Ca4S3Se (P-4m2) by ML-DFT (r2SCAN) → electronic contribution to the dielectric constant from r2SCAN 3.75
R-3m KErS2(10-14) on Fm-3m LiCl(100) by ML-r2SCAN+rVV10 with HSE06 band edges (remark: 4f levels left out) → valence band offset ΔE$_{v}$ (positive if lower in LiCl) 2.35 eV